# Learned estimates of DFT results (not calculations)

compound & space group & method & imaginary dielectric function ε2(633 nm) \\
\hline
Ta2GaSb3 & P-4m2, #115 & ML-r2SCAN & 16.1 \\